Surrogate-model predictions

Within ML-predicted HSE06, a complex of boron at a hafnium site and a Sc_Hf substitution in monoclinic HfO2 (P21/c) (remark: shallow levels aren't counted) is found to have a -2/-3 level below the conduction band minimum of 0.29 eV.